Estimates, from a fitted model

Columns: ML-estimated forbidden gap [eV]; ML-estimated optical dielectric constant
ZnGe₀.₉Sn₀.₁O₂: 3.16, 4.34
Ag3Ta0.95Cs0.05Te4: 1.63, 6.9
indium gallium mercury selenide In₀.₂₅Ga₁.₇₅HgSe₄ (I4̄): 1.88, 7.4
manganese vanadium oxide Mn₀.₈V₀.₂O: 2.60, 4.88
Bi₂MoIClO₈: 3.00, 4.72
cadmium iron iodide CdFeI₄ (P1̄): 3.19, 4.85
SrCO2.99S0.01: 6.38, 2.72
Li0.2K0.8AsSe2: 1.77, 6.1
gadolinium thulium vanadium oxide GdTmV₂O₈: 3.61, 4.07
cesium gadolinium telluride CsGdTe₂: 2.34, 6.2
Tb₂S₀.₇₅O₂.₂₅: 4.36, 4.57
Fm-3m Mn0.63Ca0.37O: 3.86, 4.18
cesium rubidium silver telluride Cs₀.₂₅Rb₀.₇₅Ag₅Te₃: 0.65, 9.3
zinc silver copper sulfide Zn₀.₉₅₁Ag₀.₀₀₀₇Cu₀.₀₁₃₄S (F4̄3m): 3.53, 5.1
cesium tin mercury sulfide Cs₂Sn₂Hg₃S₈: 2.60, 5.1
NaNb2Se10F: 1.29, 7.2
Sc₀.₈V₀.₂N₀.₈₆O₀.₁₃: 1.34, 7.9
Na₂CdSi₂Se₆: 2.69, 4.96
ScAgP₂Se₅.₈O₀.₂: 1.60, 7.3
P21 CoP3Ge3: 0.91, 19.4
ordered GeS₀.₂₅Se₀.₇₅: 1.27, 13.2
AgMg₀.₁Cu₀.₉VO₄: 1.83, 5.2
lithium bismuth selenide LiBiSe₂: 0.21, 12.6
thallium bismuth oxide TlBiO₂: 2.11, 6.4